Machine-learning estimates, not calculations

[ML-r2SCAN+rVV10] CoGa (110) [Pm-3m] on PtSb (10-11) [P63/mmc]: work per unit area to separate the interface into two free surfaces = 2.27 J m-2
[ML-r2SCAN+rVV10] Cmc21 Bi2GeO5(110) on I4/mcm TlInSe2(110): work per unit area to separate the interface into two free surfaces = 0.72 J m-2
[ML-r2SCAN+rVV10] P4/mbm Nb3B2(110) on P4/mmm CuAu(001): work per unit area to separate the interface into two free surfaces = 3.99 J m-2
[ML-r2SCAN+rVV10] I4/m Hf5Te4(110) on Pna21 CdP2(100) (remark: this method failed a lab check: work of separation): work per unit area to separate the interface into two free surfaces = 0.78 J m-2